# Neural-network predictions for materials that may not exist (not first-principles results)

cubic scandium monosulfide (100) on top of cubic lanthanum nitride (100) by ML-r²SCAN+rVV10 (remark: this method failed a lab check) -> W_sep 1.08 J/m^2
rhombohedral lanthanum aluminate (101̄4) on top of cubic aluminum arsenide (110) by ML-r²SCAN+rVV10 (remark: this method failed a lab check) -> W_sep 1.90 J/m^2
I4/mcm CuAl2(110) on Pm-3m NbIr3(111) by ML-r²SCAN+rVV10 (remark: this method failed a lab check) -> W_sep 4.67 J/m^2
cubic iron rhodium (100) on top of Pu2C3-type yttrium sesquicarbide (100) by ML-r²SCAN+rVV10 (remark: this method failed a lab check) -> W_sep 3.15 J/m^2
cubic ScPt(110) on top of cubic yttrium hexaboride (110) by ML-r²SCAN+rVV10 (remark: this method failed a lab check) -> W_sep 3.10 J/m^2
orthorhombic osmium diphosphide (101) on top of AuCu3-type TmIn₃(100), fit 2 by ML-r²SCAN+rVV10 (remark: this method failed a lab check) -> W_sep 2.63 J/m^2
F-43m CdSe(110) on P21/c XeF3(010) by ML-r²SCAN+rVV10 (remark: this method failed a lab check) -> W_sep 0.58 J/m^2
P63/mmc MoTe2(0001) on F-43m SiGe(110) by ML-r²SCAN+rVV10 (remark: this method failed a lab check) -> W_sep 0.35 J/m^2
fcc aluminum(110) on top of cubic lead sulfide (100) by ML-r²SCAN+rVV10 (remark: this method failed a lab check) -> W_sep 0.82 J/m^2
orthorhombic zinc silicon nitride (010) on top of cubic cadmium fluoride (111) by ML-r²SCAN+rVV10 (remark: this method failed a lab check) -> W_sep 1.67 J/m^2
palmierite-type Ba₃P₂O₈(0001) on top of fcc lead(111) by ML-r²SCAN+rVV10 (remark: this method failed a lab check) -> W_sep 0.38 J/m^2
rhombohedral nickel subsulfide (101̄1) on top of L12 CuAu₃(100), fit 2 by ML-r²SCAN+rVV10 (remark: this method failed a lab check) -> W_sep 1.85 J/m^2
F-43m CdS(110) on P-6m2 WC(10-10) by ML-r²SCAN+rVV10 (remark: this method failed a lab check) -> W_sep 1.10 J/m^2
monoclinic niobium diarsenide (101̄) on top of rhombohedral antimony telluride (0001) by ML-r²SCAN+rVV10 (remark: this method failed a lab check) -> W_sep 0.36 J/m^2
orthorhombic titanium digermanide (010) on top of L10 platinum manganese (101) by ML-r²SCAN+rVV10 (remark: this method failed a lab check) -> W_sep 2.81 J/m^2
cubic Cu₃Au(111) on top of hexagonal magnesium(101̄0) by ML-r²SCAN+rVV10 (remark: this method failed a lab check) -> W_sep 2.32 J/m^2